Throughout this document, values are a machine-learned model's estimates of what the named functional would produce, not calculations or measurements. Some random noise has been added.

The ML-r2SCAN result for the relaxed film-substrate work of separation of Ni(001) on MgO(001) (rock salt structure) with titanium at a dose of 5.1e14 cm^-2 between them (remark: not checked against measurements) is about 0.9 J m-2.
Estimated relaxed work of separation (cost per unit area of detaching the film, with the impurity on the more favourable face) for an overlayer of Mo(110) on TaN-terminated Ta2N(11-21) (ε-Fe2N structure) with boron at an areal density of 10.8 nm^-2 at the buried interface (remark: this method has passed no lab check, and failed one on pairs that react) (ML-r²SCAN+rVV10): about 5.0 J m-2.
ML-r2SCAN puts the interfacial work of separation for an overlayer of Al(111) on LaB6(111) (calcium hexaboride structure) with fluorine at 3/4 monolayer coverage at the buried interface (remark: not checked against measurements) at about 0.42 J m-2.
The table lists the ML-r²SCAN+rVV10 work of separation for the In(101)/HfSiO4(101) (zircon structure) interface after the addition of 10.3 chlorine atoms per square nanometre (remark: this method failed a lab check: a work of adhesion's change between two substrates) as 0.90 J m-2.
Within ML-r²SCAN+rVV10, the work of separation for Ir(001)/Pd2Si(10-11) (Fe2P structure) with 9.4e14 atoms/cm² of silicon between film and substrate (remark: this method has passed no lab check, and failed one on pairs that react) comes to 2.9 J m-2.
